Values estimated by a neural network for known or invented materials (not calculations).

Calculations on Ge2BS in P63/mmc with ML-DFT (PBEsol) yield a bulk modulus of 58 GPa.
Calculations on a HfAl$_{3}$/Ga$_{2}$AsSb(001) stack with ML-r2SCAN meta-GGA yield an interface energy of 0.93 J/m².
Calculations on the (0001) surface of SrCa$_{2}$Mg$_{6}$N$_{6}$ in P-3m1 with ML-r2SCAN meta-GGA yield an ionization potential of 3.08 eV.
With ML-r2SCAN+rVV10, we obtain for Ca$_{2}$YHfBi$_{4}$ in P2/m a predicted band gap of 0.00 eV.
Calculations on CaIrSn$_{2}$ in Cmcm with ML-PBEsol + spin-orbit coupling yield a resistivity at 300 K of 23.8 μΩ cm.
With ML-r2SCAN meta-GGA, we obtain for BaCa$_{2}$O$_{3}$ in Immm a static dielectric constant of 21.8.
With ML-r2SCAN meta-GGA, we obtain for NaEuGdS$_{3}$ in C2/m a plasma frequency of 0.48 eV.
Calculations on MgF$_{2}$(100) (P4$_{2}$/mnm)/PbTe(100) (Fm-3m) with ML-r2SCAN+rVV10 with HSE06 band edges yield a valence offset (film less substrate) of -6.56 eV.